monoclinic ZrNd<sub>5</sub>N<sub>6</sub> (No. 12); ML-r²SCAN; plasma frequency: 3.53 eV
Mg2RhCs3 (P63/mmc); ML-r²SCAN; bulk modulus B<sub>0</sub>: 11.0 GPa
Ba<sub>2</sub>BiSbO<sub>6</sub>(0001) with a PtSe<sub>2</sub>(0001) overlayer; ML-r²SCAN+rVV10 (remark: this method failed a lab check); work of separation (WoS): 0.30 J/m^2
FeB-structured TiB(101) with a Be(0001) overlayer; ML-r²SCAN+rVV10 (remark: this method failed a lab check); interfacial cleavage energy: 3.52 J/m^2
rock salt-structured CaO(001) with a Pt(001) overlayer; ML-r²SCAN+rVV10 (remark: this method failed a lab check); interfacial cleavage energy: 1.32 J/m^2
monoclinic Bi<sub>2</sub>Se<sub>3</sub> (No. 12), Eu<sub>Bi</sub> defect; ML-r²SCAN+rVV10 with HSE06 band edges (remark: further charges may be stable); (-/0) acceptor level above the valence band: 0.40 eV
YSc0.25In0.75O3/BaTiO3 on KTaO3(001); an ML model of a dielectric-dependent hybrid + spin-orbit coupling (remark: this method failed a lab check); VBM of YSc<sub>0.25</sub>In<sub>0.75</sub>O<sub>3</sub> relative to BaTiO<sub>3</sub>: -0.27 eV
hexagonal SnBiTb (No. 189), neutral V<sub>Tb</sub> defect, Tb-rich; ML-r²SCAN; ΔE<sub>f</sub>: 2.95 eV
tetragonal K<sub>3</sub>Th<sub>9</sub>Ta<sub>2</sub>Te<sub>6</sub>Au<sub>6</sub>(110) slab (No. 111); ML-r²SCAN+rVV10; E<sub>vac</sub> − E<sub>F</sub>: 3.00 eV
orthorhombic Ni<sub>4</sub>Sr<sub>3</sub>Si<sub>4</sub> (No. 71); ML-r²SCAN; intrinsic resistivity at 300 K: 35.5 micro-ohm cm
monoclinic MoInN<sub>3</sub> (No. 15), Mo<sub>i</sub> defect, in the growth that favours it most; ML-r²SCAN with HSE06 band edges (remark: further charges may be stable); formation energy for E<sub>F</sub> in the middle of the band gap: 2.15 eV
C7H5Cl2NO (P212121); ML-r²SCAN+rVV10; estimated E<sub>gap</sub>: 3.57 eV
tetragonal SnCdCu<sub>2</sub>S<sub>4</sub> (No. 121); ML-r²SCAN; static k value: 12.5
hexagonal RuZr<sub>5</sub>Te<sub>3</sub>(11-22) slab (No. 193); ML-r²SCAN; E<sub>vac</sub> − E<sub>F</sub>: 3.58 eV
RhGa in contact with 6H-SiC(0001); ML-r²SCAN with HSE06 band edges (remark: this method failed a lab check); electron injection barrier: 1.32 eV
tetragonal BaLiAs (No. 129), V<sub>Ba</sub> defect; ML-DD-RSH-CAM (remark: further charges may be stable); (-/0) acceptor level above the valence band: 0.07 eV
gallium hafnium silicon oxide glass (Ga<sub>0.39</sub>Hf<sub>0.34</sub>Si<sub>0.27</sub>O<sub>1.805</sub>); ML-r²SCAN+rVV10 (remark: a learned potential made the glass); formation energy E<sub>f</sub>: -2.87 eV per atom
LaB<sub>6</sub> in contact with ZnTe(110); ML-r²SCAN; γ<sub>int</sub>: 1.06 J/m^2
tetragonal InCuPtPd (No. 119); ML-r²SCAN; estimated E<sub>gap</sub>: 0.00 eV
Al2SiS (I-42d), (102) surface; ML-r²SCAN; ionization energy: 5.15 eV
amorphous Sc60Al23Si10Sr7 oxide; ML-r²SCAN (remark: a learned potential made the glass); energy of formation: -3.42 eV per atom
tetragonal BiAgCu<sub>2</sub>PrBr<sub>9</sub>F<sub>2</sub>(111) slab (No. 97), from the bulk band edges; ML-HSE06 (remark: 4f levels left out); ionization energy: 7.28 eV
body-centered cubic Mo, dilute V impurity; ML-r²SCAN; E<sub>sol</sub> relative to the pure solute element: -0.51 eV
tetragonal ZnSiAs<sub>2</sub> (No. 122); ML-r²SCAN; r2SCAN-BTE orientationally averaged lattice thermal conductivity at 300 K in the isotopically pure limit: 23.3 W/m·K
ScNi8Mo7Au7Se (P-1); ML-r²SCAN; bulk modulus B<sub>0</sub>: 164 GPa
CaGe(BO3)2 (R-3); ML-r²SCAN; r2SCAN high-frequency relative permittivity: 3.10
orthorhombic RuYB<sub>2</sub>(001) slab (No. 62); ML-r²SCAN; E<sub>vac</sub> − E<sub>F</sub>: 3.20 eV
1L-GaS/Ta<sub>2</sub>Se; ML-r²SCAN+rVV10; unrelaxed work of separation W<sub>sep</sub>: 0.28 J/m^2
hexagonal BiPd<sub>6</sub>GeSb (No. 174); ML-r²SCAN; bulk modulus B<sub>0</sub>: 137 GPa
tetragonal In (No. 139), dilute Rh impurity; ML-r²SCAN; E<sub>sol</sub> relative to the pure solute element: -0.12 eV
rock salt-structured LiF(001) with a Be(0001) overlayer; ML-r²SCAN+rVV10 (remark: this method failed a lab check); interfacial cleavage energy: 0.23 J/m^2
hexagonal Nb<sub>4</sub>SrO<sub>11</sub> (No. 182), Nb–Sr exchange defect, charge: 0; ML-r²SCAN; E<sub>f</sub> (close antisite pair): 3.65 eV